Estimates from a network trained on simulations for possibly hypothetical materials:

I41/a BaWO4(001) on P4/nmm LaOF(100) was studied in ML-r²SCAN+rVV10 with HSE06 band edges, where its VBO (film relative to the substrate) equals -1.05 eV. Zn₃Se₂S (space group Cmc2₁, orthorhombic) was studied in ML-r²SCAN, where its static dielectric constant equals 9.1. Al0.8125Ga0.1875As0.9375Sb0.0625/Al0.625Ga0.375As on GaAs(001) was studied in ML-HSE06 with spin–orbit coupling (remark: this method failed a lab check), where its CBO (second layer relative to the first layer) equals 0.13 eV. Within ML-r²SCAN, amorphous Si₀.₄₆Ge₀.₃₁Al₀.₂₃O₀.₆N₀.₈₆ (remark: a learned potential made the glass) is found to have a zero-frequency dielectric constant of 8.7. Sr3Lu2Bi4 (space group P-1) was studied in ML-r²SCAN+rVV10, where its valence-band hole effective mass equals 0.33 m0. Within ML-r²SCAN, InFe₃ (space group Fm-3m, cubic) is found to have an estimated electronic band gap of 0.00 eV. Within ML-r²SCAN, a Zr₂CoOsRu₃(0001) slab (space group R3, rhombohedral) is found to have a work function Φ of 3.65 eV. Within ML-r²SCAN, GaCr₃HfS₈ (space group R3m, rhombohedral) (remark: without LO-TO splitting) is found to have a highest optical phonon frequency at Γ of 397 cm-1. Within ML-r²SCAN+rVV10 with HSE06 band edges, the Sb(0001)/ML phosphorene contact (remark: this method failed a lab check) is found to have an n-type Schottky barrier height of 0.54 eV. BaNi₂Sn₂ (space group Pbam, orthorhombic) was studied in ML-r²SCAN, where its bulk modulus K equals 61 GPa. Within ML-r²SCAN, PdPt/a-HfSiO₄ (remark: a learned potential made the glass) is found to have a W_sep (unrelaxed) of 0.71 J/m². Within ML-r²SCAN+rVV10, amorphous Si₉₅Zr₅ (density 2.411 g/cm³) (remark: a learned potential made the glass) is found to have a per-atom formation energy of 0.21 eV atom⁻¹. ScMnRh2 (space group P-31c) was studied in ML-rev-vdW-DF2, where its estimated electronic band gap equals 0.00 eV. Within ML-r²SCAN+rVV10, LaY₂P₃ (space group C2/m, monoclinic) is found to have an estimated electronic band gap of 0.00 eV. Within ML-r²SCAN, Ce₃Pt₅Si (space group P-3, trigonal) is found to have a shear modulus of 33.0 GPa. TaSb₂(10-1) on V₂AlC(0001) was studied in ML-r²SCAN+rVV10 (remark: this method failed a lab check), where its work per unit area to separate the interface into two free surfaces equals 2.88 J/m².